Surrogate-model predictions

- monoclinic ZrO2 (space group P21/c), Re on Zr's site next to Si on Zr's site: ML-predicted HSE (remark: shallow levels aren't counted) trap level E_t − E_v (1+/2+) 3.03 eV
- wurtzite AlN (space group P63mc), S on N's site next to Y on Al's site: surrogate HSE (remark: shallow levels aren't counted) trap level E_t − E_v (1-/0) 5.6 eV
- 4H-SiC (space group P6₃mc), defect pair of a B dopant on a Si site and a Cr dopant on a C site (BSi–CrC): ML-HSE binding energy of the complex for (B_Si–Cr_C)[1-] from B_Si[1-] + Cr_C[0] (positive means attraction) 1.2 eV
- ferroelectric orthorhombic HfO₂, defect pair of a Li dopant on a Hf site and F in an interstitial position (Li_Hf–Fᵢ): ML-predicted HSE binding energy of the complex for (Li_Hf–Fᵢ)[2-] from Li_Hf[1-] + Fᵢ[1-] (positive means attraction) 1.47 eV